Formula; Symmetry; Method; Remark; Result
AlGaAs (Al fraction 0.5)/MgS heterojunction, coherently strained to (001)-oriented GaAs; -; ML-HSE06 with spin–orbit coupling; this method failed a lab check; barrier height for electrons going from Al0.5Ga0.5As to MgS 0.02 eV
trigonal Bi6TaTi3Y6; P312, No. 149; ML-DFT-r2SCAN; -; B0 72 GPa
orthorhombic Ba2CO4; Pnma, No. 62; ML-r2SCAN+U; without LO-TO splitting; ω_max(Γ) 1304 cm^-1
NaLaAu2Ag2; Pmn21; ML-DFT-r2SCAN; -; E_form -0.44 eV/atom